Properties predicted by machine learning for possibly hypothetical materials (not calculations):

With ML-r2SCAN meta-GGA, we obtain for the (110) face of La₂MgFeC (lanthanum magnesium iron carbide) (space group P4/mmm) a r²SCAN adsorption energy of F of -2.9 eV.
Calculations on the (101) surface of Hf4S (space group I-42d) with an ML model of the study of adsorption in HSE06+D4 (starting from r2SCAN's structures) yield a CO adsorption energy (HSE06+D4) of -3.9 eV.
With ML-RPBE, we obtain for the (101̄3) face of Er₄Hf₃TiTe₈ (erbium hafnium titanium telluride) (space group P6₃/mmc) an adsorption energy of atomic carbon at the GGA-RPBE level of 1.9 eV.
Calculations on the (101̄2) face of Ca₂Co₃Ge (calcium cobalt germanide) (space group P6₃/mmc) with an ML model of the study of adsorption in HSE06+D4 (starting from r2SCAN's structures) yield a HSE06+D4 adsorption energy of hydrogen of -0.9 eV.
With ML-RPBE, we obtain for the (112) face of La-Ni-Hf compound LaNi₂Hf₂ (space group I4/mmm) a RPBE E_ad(OH) of -2.0 eV.
With ML-r2SCAN meta-GGA, we obtain for the (111) face of Hf-Ni-Rh compound Hf₄NiRh (space group Pmmm) a r²SCAN adsorption energy of H₂O of -1.0 eV.
With ML-RPBE, we obtain for As₆Ga₃In₆N₄Ni₂₁Ta₂(203) surface (space group Amm2) an adsorption energy of atomic oxygen at the GGA-RPBE level of -0.3 eV.
Calculations on the (111) face of Sr₂ScTe₄ (strontium scandium telluride) (space group Cmmm) with an ML model of the study of adsorption in HSE06 (starting from r2SCAN+rVV10's structures) yield a hybrid-DFT (HSE06) adsorption energy for *H of -0.3 eV.